{"compound": "Ge1 Li2 S4 Sr1", "space_group": "I-42m, #121", "system": "300 K", "method": "ML-r2SCAN meta-GGA", "tunnelling percent of conductivity": 5}